Surrogate-model predictions for known or invented materials

MoSi$_{2}$N$_{4}$ monolayer/CoSi$_{2}$ (111) interface by ML-r2SCAN+rVV10 -> energy per unit area to separate the interface into unrelaxed slabs 0.34 J/m2
monolayer BiOCl on Ru(10-10) by ML-r2SCAN+rVV10 -> energy per unit area to separate the interface into unrelaxed slabs 0.71 J/m2
WSSe monolayer (Se side down)/Ta (110) interface by ML-r2SCAN+rVV10 -> energy per unit area to separate the interface into unrelaxed slabs 1.40 J/m2
PtS$_{2}$ monolayer/ZrSiSe interface by ML-r2SCAN+rVV10 -> energy per unit area to separate the interface into unrelaxed slabs 0.28 J/m2
GeSe monolayer/Ni (111) interface by ML-r2SCAN+rVV10 -> energy per unit area to separate the interface into unrelaxed slabs 2.09 J/m2
monolayer InSe on VS2 by ML-r2SCAN+rVV10 -> energy per unit area to separate the interface into unrelaxed slabs 0.25 J/m2
monolayer MoSi2N4 on TiC(100) by ML-r2SCAN+rVV10 -> energy per unit area to separate the interface into unrelaxed slabs 0.39 J/m2
SnSe$_{2}$ monolayer/RuO$_{2}$ (110) interface by ML-r2SCAN+rVV10 -> energy per unit area to separate the interface into unrelaxed slabs 0.38 J/m2
MoSi$_{2}$N$_{4}$ monolayer/TaC (100) interface by ML-r2SCAN+rVV10 -> energy per unit area to separate the interface into unrelaxed slabs 0.48 J/m2
monolayer α-In2Se3 (octahedral In down) on Ti2CCl2 by ML-r2SCAN+rVV10 -> energy per unit area to separate the interface into unrelaxed slabs 0.24 J/m2
ZrS$_{3}$ monolayer/Tl (0001) interface by ML-r2SCAN+rVV10 -> energy per unit area to separate the interface into unrelaxed slabs 0.48 J/m2
monolayer HfS2 on Rh(110) by ML-r2SCAN+rVV10 -> energy per unit area to separate the interface into unrelaxed slabs 2.09 J/m2
SnS$_{2}$ monolayer/Cu (110) interface by ML-r2SCAN+rVV10 -> energy per unit area to separate the interface into unrelaxed slabs 4.36 J/m2
WSSe monolayer (S side down)/Ti$_{2}$CCl$_{2}$ interface by ML-r2SCAN+rVV10 -> energy per unit area to separate the interface into unrelaxed slabs 0.29 J/m2
monolayer SnSe2 on As(01-12) by ML-r2SCAN+rVV10 -> energy per unit area to separate the interface into unrelaxed slabs 0.35 J/m2
ZrSe$_{3}$ monolayer/VN (100) interface by ML-r2SCAN+rVV10 -> energy per unit area to separate the interface into unrelaxed slabs 1.05 J/m2
monolayer MoS2 on Rh(111) by ML-r2SCAN+rVV10 -> energy per unit area to separate the interface into unrelaxed slabs 1.67 J/m2
PtS$_{2}$ monolayer/Rh (111) interface by ML-r2SCAN+rVV10 -> energy per unit area to separate the interface into unrelaxed slabs 2.00 J/m2
monolayer GaSe on Ni(100) by ML-r2SCAN+rVV10 -> energy per unit area to separate the interface into unrelaxed slabs 1.13 J/m2
monolayer WSe2 on IrTe2 by ML-r2SCAN+rVV10 -> energy per unit area to separate the interface into unrelaxed slabs 0.32 J/m2
Bi$_{2}$Te$_{3}$ monolayer/Pd (111) interface by ML-r2SCAN+rVV10 -> energy per unit area to separate the interface into unrelaxed slabs 1.86 J/m2
MoS$_{2}$ monolayer/Sb (0001) interface by ML-r2SCAN+rVV10 -> energy per unit area to separate the interface into unrelaxed slabs 0.26 J/m2
MoS$_{2}$ monolayer/VN (100) interface by ML-r2SCAN+rVV10 -> energy per unit area to separate the interface into unrelaxed slabs 0.68 J/m2